# Values estimated by a neural network for materials that may not exist

| crystal | method | remark | conduction band lineup (second layer measured from the first layer) [eV] |
|---|---|---|---|
| SrHfO3/KTaO3 on a (001) AgTaO3 substrate | an ML model of a dielectric-dependent hybrid + SOC | this method failed a lab check | -2.41 |
| Ba0.5Sr0.5HfO3/LaInO3 on a (001) SrSnO3 substrate | an ML model of a dielectric-dependent hybrid + SOC | this method failed a lab check | -0.48 |
| β-(In0.25Ga0.75)2O3/β-Al1.25In0.25Ga0.5O3 on a (010) β-In0.25Ga1.75O3 substrate | an ML model of a dielectric-dependent hybrid + SOC | this method failed a lab check | 1.15 |
| LaScO3/CaSnO3 on a (001) BiAl0.25Sc0.75O3 substrate | an ML model of a dielectric-dependent hybrid + SOC | this method failed a lab check | -2.13 |
| BaZr0.25Ti0.75O3/SrZr0.75Hf0.25O3 on a (001) PbSnO3 substrate | an ML model of a dielectric-dependent hybrid + SOC | this method failed a lab check | 2.02 |
| LaGaO3/CaHfO3 on Ba0.5Pb0.5TiO3(001) | an ML model of a dielectric-dependent hybrid + SOC | this method failed a lab check | 0.76 |
| β-(Al0.125Ga0.875)2O3/β-Al0.25In0.5Ga1.25O3 on a (010) β-Al1.5In0.25Ga0.25O3 substrate | an ML model of a dielectric-dependent hybrid + SOC | this method failed a lab check | -0.62 |
| AgTaO3/YScO3 on a (001) KTaO3 substrate | an ML model of a dielectric-dependent hybrid + SOC | this method failed a lab check | 2.78 |
| AgNbO3/K0.5Ag0.5Ta0.75Sb0.25O3 on a (001) PbTiO3 substrate | an ML model of a dielectric-dependent hybrid + SOC | this method failed a lab check | 0.82 |
| Sr0.5Pb0.5Hf0.75Sn0.25O3/SrHfO3 on a (001) PrScO3 substrate | an ML model of a dielectric-dependent hybrid + SOC | this method failed a lab check | 1.00 |
| β-Al0.75In0.5Ga0.75O3/β-(In0.125Ga0.875)2O3 on a (010) β-Al0.25In0.25Ga1.5O3 substrate | an ML model of a dielectric-dependent hybrid + SOC | this method failed a lab check | -0.21 |
| NaSbO3/AgSbO3 on a (001) LaAlO3 substrate | an ML model of a dielectric-dependent hybrid + SOC | this method failed a lab check | -1.22 |